| Formula | Method | Remark | Electron barrier [eV] |
|---|---|---|---|
| Au2Pb on c-BN(001) | ML-r²SCAN with HSE06 band edges | this method failed a lab check | 3.20 |